Estimates for ideal, clean interfaces

| formula | functional | remark | result |
|---|---|---|---|
| FePd (101) on top of SrHg (100) | estimated r²SCAN+rVV10 | - | work of separation per unit area 2.24 J/m2 |
| ZrTe3 (001) on top of B (11-20) | estimated r²SCAN+rVV10 | this method failed a lab check: work of separation | work of separation per unit area 1.25 J/m2 |
| ZrMo2 (110) on top of CaTiO3 (100) | estimated r²SCAN+rVV10 | this method failed a lab check: work of separation | work of separation per unit area 2.86 J/m2 |
| Nb (110) on top of PtO2 (010) | estimated r²SCAN+rVV10 | this method failed a lab check: work of separation | work of separation per unit area 5.46 J/m2 |
| PrHg (111) on top of TaIr3 (100) | estimated r²SCAN+rVV10 | - | work of separation per unit area 3.76 J/m2 |
| Fm-3m Ag(110) on P-4m2 AlInAs2(100) [zincblende (110)] | estimated r²SCAN+rVV10 | this method failed a lab check: work of separation | work of separation per unit area 1.22 J/m2 |
| LaRh (001) on top of FeP2 (101) | estimated r²SCAN+rVV10 | this method failed a lab check: work of separation | work of separation per unit area 2.77 J/m2 |
| Hf3Al3C5 (0001) on top of RhSi (100) | estimated r²SCAN+rVV10 | - | work of separation per unit area 3.12 J/m2 |
| MoSi2 (110) on top of Tm (0001) | estimated r²SCAN+rVV10 | - | work of separation per unit area 3.66 J/m2 |
| Nb (110) on top of Ag2BaSnS4 (100) | estimated r²SCAN+rVV10 | this method failed a lab check: work of separation | work of separation per unit area 2.59 J/m2 |
| HoHg (111) on top of YSi (001) | estimated r²SCAN+rVV10 | - | work of separation per unit area 2 J/m2 |
| Co2FeSi (100) on top of TaC (100) | estimated r²SCAN+rVV10 | - | work of separation per unit area 3.59 J/m2 |
| VN (100) on top of triclinic HfZrO4 (110) [baddeleyite (110)] | estimated r²SCAN+rVV10 | this method failed a lab check: work of separation | work of separation per unit area 1.52 J/m2 |
| P-3m1 NiTe2(0001) on Fm-3m PtSn2(111) | estimated r²SCAN+rVV10 | - | work of separation per unit area 0.7 J/m2 |
| Pm-3n Mo3Ga(111) on Fm-3m ThN(111) | estimated r²SCAN+rVV10 | - | work of separation per unit area 3.81 J/m2 |
| P63/mmc ZrNi3(10-10) on P-3m1 Ag2BaS2(10-11) | estimated r²SCAN+rVV10 | this method failed a lab check: work of separation | work of separation per unit area 1.73 J/m2 |
| Au (001) bonded to β-gallia-structured Al2O3 (100) | estimated r²SCAN+rVV10 | this method failed a lab check: a work of adhesion's change between two substrates | interface separation energy 0.54 J/m2 |
| Ni3C (10-14) on top of NbTe4 (110) | estimated r²SCAN+rVV10 | - | work of separation per unit area 2.27 J/m2 |
| HfH2 (101) on top of CaAl4O7 (100) | estimated r²SCAN+rVV10 | this method failed a lab check: work of separation | work of separation per unit area 0.94 J/m2 |
| Os (10-11) on top of Al (111) | estimated r²SCAN+rVV10 | - | work of separation per unit area 5.25 J/m2 |
| NiMnSb (110) on top of Ni3Si (110) | estimated r²SCAN+rVV10 | - | work of separation per unit area 3.71 J/m2 |
| Fd-3m C(110) on R-3m BaTiF6(01-12) | estimated r²SCAN+rVV10 | - | work of separation per unit area 0.4 J/m2 |
| BaHBr (001) on top of cubic CdSe (110) | estimated r²SCAN+rVV10 | - | work of separation per unit area 0.23 J/m2 |
| RuAl (110) bonded to K-terminated KMgF3 (001) | estimated r²SCAN+rVV10 | this method failed a lab check: a work of adhesion's change between two substrates | interface separation energy 0.25 J/m2 |
| ScAlO3 (100) on top of Rb2PbCl6 (110) | estimated r²SCAN+rVV10 | - | work of separation per unit area 0.42 J/m2 |
| TaB2 (10-11) on top of SrPd5 (10-10) | estimated r²SCAN+rVV10 | - | work of separation per unit area 3.48 J/m2 |
| F-43m VFeSb(100) on Pm-3m KTaO3(110) | estimated r²SCAN+rVV10 | - | work of separation per unit area 1.4 J/m2 |
| Ag2MoO4 (111) on top of SrIn2O4 (100) | estimated r²SCAN+rVV10 | - | work of separation per unit area 1.15 J/m2 |
| Ca (001) bonded to MgO (110) | estimated r²SCAN+rVV10 | this method failed a lab check: a work of adhesion's change between two substrates | interface separation energy 1.68 J/m2 |
| NbRu (101) on top of BaZnOS (110) | estimated r²SCAN+rVV10 | this method failed a lab check: work of separation | work of separation per unit area 2.57 J/m2 |
| Li3Sb (100) on top of BP (110) | estimated r²SCAN+rVV10 | - | work of separation per unit area 1.03 J/m2 |
| fcc Co (111) on top of BeO (10-10) | estimated r²SCAN+rVV10 | this method failed a lab check: work of separation | work of separation per unit area 0.98 J/m2 |